Estimates for ideal, clean interfaces

Q: What does ML-estimated r²SCAN+rVV10 give for the NiMnSb(100) (F-43m)/ZrPtGe(001) (Pnma) interface?
A: The work of separation is 3.41 J/m².

Q: What does ML-estimated r²SCAN+rVV10 give for the LuMg(100) (Pm-3m)/HgIn(01-12) (R-3m) interface?
A: The work of separation is 2.6 J/m².

Q: What does ML-estimated r²SCAN+rVV10 give for P63mc CuI(11-20) on R-3m Sb2Te2Se(0001)?
A: The work of separation is 0.18 J/m².

Task: estimate the ML-estimated r²SCAN+rVV10 result for the Pd4Se(001) (P-421c)/Nb3Au(100) (Pm-3n) interface.
Answer: work of separation 4.95 J/m²